A fitted model's guesses for real and hypothetical materials.

LaPdSbO6 in P-31c, No. 163 was studied in ML-r2SCAN, where its mean electron mass equals 4.0 electron masses.
Within ML-r²SCAN+rVV10, Sc3Ag3HfTe8 in R-3m, No. 166 is found to have a mean electron mass of 0.70 electron masses.
CaCdICl3 in F23, No. 196 was studied in ML-r²SCAN+rVV10, where its mean electron mass equals 0.46 electron masses.
Within ML-r²SCAN+U, NiSc2(AsO4)3 in P-1 is found to have a mean electron mass of 13.2 electron masses.
CdIn2Cl6 in P312 was studied in ML-r²SCAN+rVV10, where its mean electron mass equals 0.64 electron masses.
C6H6CuIN2O in P21/c, No. 14 was studied in ML-r²SCAN+rVV10, where its mean electron mass equals 5.1 electron masses.
KPuO(AsO4) in C2/c, No. 15 was studied in ML-r²SCAN+U, where its mean electron mass equals 4.2 electron masses.
pyrochlore Dy2Pd2O7 was studied in ML-r2SCAN, where its mean electron mass equals 1.08 electron masses.
Within ML-r²SCAN+rVV10, C23H19Pd3S2 in C2, No. 5 is found to have a mean electron mass of 4.9 electron masses.
TlEr(SO4)2 in P-3m1, No. 164 was studied in ML-r2SCAN, where its mean electron mass equals 0.87 electron masses.
Within ML-r²SCAN+rVV10, Fr4Ca3Br10 in I4/mmm, No. 139 is found to have a mean electron mass of 0.36 electron masses.
Within ML-r²SCAN+rVV10, C12H13IOS in P21, No. 4 is found to have a mean electron mass of 5.2 electron masses.
Ra2AcNbO6 in C2/m, No. 12 was studied in ML-r2SCAN, where its mean electron mass equals 0.77 electron masses.
Within ML-r2SCAN, Be3O2(VO4) in Ama2, No. 40 is found to have a mean electron mass of 9.4 electron masses.
B16H20N2O2 in P1, No. 1 was studied in ML-r²SCAN+rVV10, where its mean electron mass equals 4.3 electron masses.
Zn4Cd2In3P3N12 in Pmn21, No. 31 was studied in ML-r²SCAN, without spin-orbit coupling, over all directions, where its mean electron mass equals 0.264 electron masses.
Sr2ScRhO6 in C2221, No. 20 was studied in ML-r²SCAN+U, where its mean electron mass equals 2.46 electron masses.
CoGaCrO4 in P4122, No. 91 was studied in ML-r²SCAN+U, where its mean electron mass equals 1.62 electron masses.
Within ML-r2SCAN, orthorhombic Ca2Ge is found to have a mean electron mass of 0.33 electron masses.
Ag2Zn2TeO6 in C2/m, No. 12 was studied in ML-r2SCAN, where its mean electron mass equals 0.41 electron masses.
Within ML-r²SCAN+rVV10, NaGdBr4 in P2/m, No. 10 is found to have a mean electron mass of 13.4 electron masses.
Within ML-r2SCAN, CuMgTaO4 in Cmcm is found to have a mean electron mass of 1.38 electron masses.
Within ML-r²SCAN+rVV10, Ba3Si4P6 in P21/m, No. 11 is found to have a mean electron mass of 0.45 electron masses.
CrInO3 in C2/c, No. 15 was studied in ML-r²SCAN+U, where its mean electron mass equals 0.42 electron masses.